Estimates from a network trained on simulations (not first-principles results):

Calculations on hexagonal MnAs (10-10) grown on stannite Cu2CdGeTe4 (001) with ML-r²SCAN+rVV10 (remark: this method failed a lab check) yield a work of separation of 0.59 J/m².
Calculations on tetragonal Nb5Te4 (100) grown on tetragonal WSi2 (101) with ML-r²SCAN+rVV10 (remark: this method failed a lab check) yield a work of separation of 0.89 J/m².
With ML-r²SCAN+rVV10, we obtain for Fm-3m Xe(110) on C2/m HgCdO2(100) (remark: this method failed a lab check) a work of separation of 0.19 J/m².
Calculations on orthorhombic Sr3As4 (110) grown on cubic CsF (100), fit 2 with ML-r²SCAN+rVV10 (remark: this method failed a lab check) yield a work of separation of 0.46 J/m².
Calculations on Pm-3m ScAl3(111) on Pnma Co2Si(101), fit 2 with ML-r²SCAN+rVV10 (remark: this method failed a lab check) yield a work of separation of 4.05 J/m².
With ML-r²SCAN+rVV10, we obtain for cubic Rb2S (110) grown on NaCl-type LuN (100) (remark: this method failed a lab check) a work of separation of 0.44 J/m².
With ML-r²SCAN+rVV10, we obtain for cubic LuMg (100) grown on trigonal Sb2Te (0001) (remark: this method failed a lab check) a work of separation of 2.78 J/m².
With ML-r²SCAN+rVV10, we obtain for Fm-3m Pt(111) on C2/c LiTa3O8(010) (remark: this method failed a lab check) a work of separation of 1.17 J/m².